Estimates, from a fitted model

For each compound: ML-estimated room-temperature thermal conductivity [W/m·K]; ML-estimated bulk modulus B [gigapascals]; ML-estimated volume per atom [Å³]; ML-estimated heat of formation [eV atom⁻¹]
Ag3NaSe2 0.356 43.2 21.9 -0.42
I3Sc (R-3, No. 148) 1.23 14.0 38.2 -1.4
Hg0.97Ba0.03Se 0.85 52 28.1 -0.27
Na7PSe6 0.93 23.3 25.2 -1.1
CdO3 2.41 74 12.77 -0.53
GeNiZr 6.7 160 15.57 -0.8
Mg2Ge0.3Si0.7 3.99 54 21.4 -0.28
CdF3Na 2.27 57 13.73 -2.6
Tm1.7Lu0.3O3 6.6 152 14.26 -3.9
CaHo2O4 2.22 122 13.83 -3.7
ZnSiP1.6Sb0.4 10.3 85 20.4 -0.33
LiO12Sr4Ta3 1.99 129 13.03 -3.3
ClZn 2.77 18.0 24.3 -1.2
BeP2Si 65 105 16.54 -0.50
Sb2SiZn 12.8 59 27.0 -0.06
ZnNi2Sb 40.7 129 13.81 -0.25